README: all listed values are machine-learned estimates of what the stated method would give and should not be cited as calculations or measurements. Some random noise has been added.

The ML-predicted r²SCAN+rVV10 value of the relaxed work of separation for Nb(110)/polar orthorhombic hafnia-structured HfO2(210) with O at 12.3 atoms per nm² between film and substrate (remark: this method failed a lab check: a work of adhesion's change between two substrates) is about 1.4 J m-2.
The short answer is that the ML-predicted DFT (r2SCAN) segregation energy for the Rh2Sb (relaxed from COD 7222905)/Si(001) interface with Se at a site normally held by Si (remark: an idealized interface) is about -1.4 eV.
System: Ba(110) deposited over a sheet density of 6.6e14 F atoms per cm² on MgO(001) (remark: not checked against measurements); functional: ML-predicted DFT (r2SCAN); work of separation (relaxed, with the impurity staying on whichever surface gives the lower energy): 0.49 J m-2.
With ML-predicted DFT (r2SCAN), the relaxed film-substrate work of separation for Rh(111) in contact with LiGaO2(010) across an interface containing C at a dose of 1.4e15 cm^-2 (remark: not checked against measurements) is 0.7 J m-2.
For the dopant segregation energy for the B-on-Si substitution at the interface between Y5Ge3 (Mn5Si3 type) and Si(111) (remark: an idealized interface), the ML-predicted DFT (r2SCAN) value is about -1.1 eV.
This section concerns Bi(0001) in contact with Sc2O3(110) across an interface containing F at an areal density of 5.9 nm^-2 (remark: not checked against measurements), whose relaxed work of adhesion in ML-predicted DFT (r2SCAN) is 1.0 J m-2.
ML-predicted DFT (r2SCAN) | interstitial Ni where ZrB12 meets Si(110) (remark: an idealized interface) | interfacial dopant segregation energy | -1.21 eV
What does ML-predicted r²SCAN+rVV10 give for the relaxed separation energy per unit area of the Cu3Au(111)/IrO2(101) stack with 3.1 atoms/nm² of Cl between the layers (remark: this method has passed no lab check, and failed one on pairs that react)? 1.3 J m-2.
The ML-predicted DFT (r2SCAN) data give the relaxed work of separation (impurity left on the energetically preferred surface) for Ir(111) on baddeleyite-structured HfO2(111) with 0.80 ML of O where the two meet (remark: not checked against measurements) as 0.1 J m-2.
Note that the ML-predicted hybrid DFT (HSE06) complex binding energy (positive = bound) for neutral defects for an Al interstitial defect paired with an Al interstitial defect (Alᵢ–Alᵢ) in zinc-blende SiGe (ordered arrangement of the alloy atoms) is about 1.2 eV.
